Tl (0001) on PbWO4 (001)
functional: ML-r2SCAN+rVV10
remark: this method failed a lab check
ideal work of separation: 0.39 J/m²

NiAl(110) on YVO4(110) (zircon structure)
functional: ML-r2SCAN+rVV10
remark: this method failed a lab check
ideal work of separation: 0.79 J/m²